These calculated values have been blurred a little, so none is exact.

With the approximate DFT-HSE06 functional, the E(+/0) - E_VBM for the As–Be complex (As_{Si}–Be_{Si}) in 4H-SiC (remark: at or just beyond a band edge in HSE06) works out to about 0.05 eV.
The entry for the Al–Mg complex (Al_{Ga}–Mg_{Ga}) in wurtzite GaN records the approximate DFT-HSE06 E(0/−) - E_VBM as about 0.2 eV.
The approximate DFT-HSE06 number for the E(2−/4−) - E_VBM of the Ti–vacancy complex (Ti_{Hf}–v_{O}) in HfO2 (Pca2_1, no. 29) is 5.5 eV.
The value we adopt for the approximate DFT-r2SCAN E(+/0) - E_VBM of an Al atom occupying an Y lattice site (Al_{Y}) in cubic Y2O3 (Ia-3, no. 206) is about -0.1 eV.
Q: What is the approximate DFT-r2SCAN E(0/−) - E_VBM for the Al–Si complex (Al_{B}–Si_{B}) in h-BN? A: 2.98 eV.
For Mo on W's site next to a vacancy of W in 2H-WSe2 (P63/mmc), we find the approximate DFT-r2SCAN E(0/−) - E_VBM to be about 0.5 eV.
When the C–F complex (C_{Si}–F_{i}) in diamond cubic Si (Fd-3m, no. 227) is treated with approximate DFT-HSE06, the E(+/−) - E_VBM is 0.68 eV.
If you need the E(+/−) - E_VBM for Ga vacancy in beta-Ga2O3 (C2/m) (remark: v_Ga(+1) can rearrange into a lower defect; the host may rearrange around v_Ga(+1); v_Ga can rearrange into a lower defect), approximate PBE0 gives about 2.0 eV.
When C on B's site next to C on B's site in h-BN (P63/mmc) is treated with approximate PBE0, the E(2+/+) - E_VBM is 2.25 eV.
Going by approximate DFT-r2SCAN, the E(+/0) - E_VBM for La on Hf's site next to a vacancy of O in HfZrO4 (Pc, an ordered alloy) should be 3.21 eV.
The approximate DFT-r2SCAN prediction for the E(+/0) - E_VBM of the Y–F complex (Y_{Ca}–F_{i}) in fluorite CaF2 is 0.71 eV.
Using approximate DFT-HSE06, we find that the E(8+/6+) - E_VBM for the C–C complex (C_{O}–C_{O}) in alpha-Al2O3 (R-3c, no. 167) (remark: C_O–C_O(+8) may not be converged; C_O–C_O(+6) may not be converged; the host may rearrange around C_O–C_O(+8); a level of C_O–C_O may be missing) is 0.09 eV.
